Rough figures, taken from calculations and perturbed at random

Calculations on substitutional In on the Ga site as a nearest neighbour of the Mn_Ga substitutional defect in wurtzite GaN (P63mc) with approximate HSE06 yield a binding energy (positive if they attract) (In_Ga(0) + Mn_Ga(+1) → In_Ga–Mn_Ga(+1)) of -0.03 eV. Calculations on a nearest-neighbor pair of an oxygen interstitial and an extra, interstitial carbon atom in 4H-SiC with approximate HSE06 yield a binding energy with the Fermi level at the conduction band's bottom of 0.79 eV. With approximate HSE06, we obtain for F replacing an O atom paired with a V_Hf vacancy in polar orthorhombic HfO2 (remark: F_O–v_Hf(+1) can rearrange into a lower defect; the host may rearrange around F_O–v_Hf(+1); F_O–v_Hf can rearrange into a lower defect; v_Hf(0) can rearrange into a lower defect; the host may rearrange around v_Hf(0); v_Hf can rearrange into a lower defect) a binding energy at E_F = the host's own trapped hole's level of 0.35 eV. With approximate HSE06, we obtain for the Mg_Al substitutional defect next to Ge substituting for Al in alpha-Al2O3 (R-3c) a binding energy, neutral complex from neutral partners of 5.45 eV. Calculations on the first-neighbour pair formed by Mg occupying one Si site and Hf substituting for Si in α-quartz SiO2 (P3221) with approximate HSE06 (remark: the host may rearrange around Hf_Si–Mg_Si(0); the host may rearrange around Mg_Si(+1); a lower state of Mg_Si(+1) may be missing) yield a binding energy (positive if they attract) (Fermi level at the valence band's top) of 0.83 eV.